Task: estimate the ML-r²SCAN+U and HSE06 result for PbBiLaSe2O2 in R-3m, No. 166.
Answer: static dielectric constant 79

Q: What does ML-r²SCAN give for InBeSc3S7 in P63, No. 173?
A: The static dielectric constant is 17.2.

Task: estimate the ML-r²SCAN0 result for HfBiF7 in P21, No. 4.
Answer: static dielectric constant 10.9

Task: estimate the ML-r²SCAN0 result for Li3I5 in Pnma.
Answer: static dielectric constant 17.0

Q: What does ML-r²SCAN give for Zn2Sb2O7 in R32, No. 155?
A: The static dielectric constant is 13.7.

Task: estimate the ML-r²SCAN result for KHC2O2 in Cmc21, No. 36.
Answer: static dielectric constant 4.93

Task: estimate the ML-r²SCAN+U and HSE06 result for MnZnBaF6 in P312, No. 149.
Answer: static dielectric constant 8.7

Task: estimate the ML-r²SCAN+U, with HSE06's ε∞ result for ULa3O7 in Cmcm, No. 63.
Answer: static dielectric constant 26.8